# Estimates from a network trained on simulations

Compound & Space group & Case & Method & Remark & Result \\
\hline
FrMgSb & P63/mmc & temperature: 300 & ML-r²SCAN & - & mean lattice thermal conductivity with one isotope of each element at 300 K by the Boltzmann equation in r2SCAN 1.98 W/(m K) \\
Ca$_2$BPN$_4$ & I$\bar{4}$ & - & ML-r2SCAN, quasi-harmonic to first order & - & mean linear thermal expansion at 300 K by r2SCAN 7.0 10⁻⁶/K \\
Sr$_3$ScTa$_2$O$_9$ & P$\bar{3}$m1 & - & ML-r²SCAN & - & bulk modulus 177 GPa \\
junction between potassium niobate and PbSn$_x$Ti$_{1-x}$O$_3$ (x = 0.5) (substrate: PbSnO$_3$(001)) & - & - & an ML model of a dielectric-dependent hybrid + spin-orbit coupling & this method failed a lab check & hole barrier from the first layer into the second -0.50 eV \\
AlGa$_2$N$_3$ & Cmc2$_1$ & $\mathrm{v_{Al}}$ defect & ML-HSE & further charges may be stable & transition level above valence band (0/-1) 1.82 eV \\
4H-SiC/a-NdO$_{1.71}$Ba$_{0.19}$ interface & - & - & ML-r2SCAN with hybrid band edges & a learned potential made the glass; this method failed a lab check; 4f levels left out & electron barrier -0.31 eV \\
RbSmSe$_2$ & R$\bar{3}$m & - & ML-r2SCAN+rVV10 & - & hole mass 0.74 m_e \\
CsAgAc$_2$F$_8$ & P2/m & - & ML-r2SCAN and HSE06 & - & static permittivity 9.2 \\
amorphous Ti–Si–Nb–O (17.3 at.% Ti, 11.4 at.% Si, 3.9 at.% Nb and 67.3 at.% O) & - & - & ML-r2SCAN+rVV10 & a learned potential made the glass & density 3.28 g/cm³ \\
amorphous Nb38Co32B30 oxide & - & - & ML-r2SCAN with HSE06's shift & a learned potential made the glass; this method failed a lab check & predicted Tauc gap 4.19 eV \\
Cs$_4$AgBiTe(01$\bar{1}$5) surface & R3m & - & ML-r²SCAN & - & surface energy 0.15 J/m2 \\
Zn3BeS4 & P-43m & (100) surface & ML-r²SCAN & - & surface energy 0.83 J/m2 \\
gallium (010) on top of germanium dioxide (110) (rutile type) & - & - & ML-r2SCAN+rVV10 with HSE06 band edges & - & electron barrier 0.62 eV \\
junction between β-Al$_{1.25}$In$_{0.25}$Ga$_{0.5}$O$_3$ and β-(Al$_x$In$_{1-x}$)$_2$O$_3$ (x = 0.75) (substrate: β-Al$_{1.25}$In$_{0.25}$Ga$_{0.5}$O$_3$($\bar{2}$01)) & - & - & an ML model of a dielectric-dependent hybrid + spin-orbit coupling & this method failed a lab check & hole barrier from the first layer into the second -0.10 eV \\
BiScO$_2$S(10$\bar{1}$2) surface & P3m1 & - & ML-r²SCAN & - & ionization energy 5.36 eV \\
CdP2O6 & P212121 & - & ML-r2SCAN+U+rVV10 & - & bulk modulus 56 GPa \\